crystal & symmetry & system & method & remark & result \\
\hline
two-layer TaFe$_2$S$_3$ & - & - & ML-r2SCAN+rVV10 & this method failed a lab check & work of separation 0.33 J/m² \\
SrCaO2 & Pnma & interstitial O & ML-r2SCAN with HSE06 band edges & further charges may be stable & transition level above valence band (0/-1) 2.5 eV \\
amorphous Bi$_{0.88}$Al$_{0.12}$O$_x$N$_y$ (N/(N+O) = 0.5) & - & - & ML-r2SCAN+rVV10 & a learned potential made the glass & Young's modulus 49 GPa \\
β-Ga$_{1.5}$In$_{0.5}$O$_3$/β-Ga$_{0.75}$Al$_{1.25}$O$_3$ heterostructure (substrate: β-AlGaO$_3$(010)) & - & - & an ML model of a dielectric-dependent hybrid+SOC & this method failed a lab check & hole barrier from the first layer into the second 0.2 eV \\
Y3ScZnRh7 & P-6m2 & - & ML-DFT-r2SCAN & - & estimated band gap 0.0 eV \\
Bi$_2$Ti$_4$O$_{11}$(100) (C2/c)/ZrO$_2$(100) (P4$_2$/nmc) & - & - & ML-r2SCAN+rVV10 with HSE06 band edges & - & valence offset (film less substrate) 0.3 eV \\
Li$_2$CaMgAl$_2$O$_6$ & P2$_1$/c & - & ML-r2SCAN, quasi-harmonic to first order & - & mean linear thermal expansion at 300 K by r2SCAN 12 10⁻⁶/K \\
TlAg$_{16}$B$_{15}$Se$_{32}$ & I$\bar{4}$ & - & ML-DFT-HSE06 & - & estimated band gap 1.9 eV \\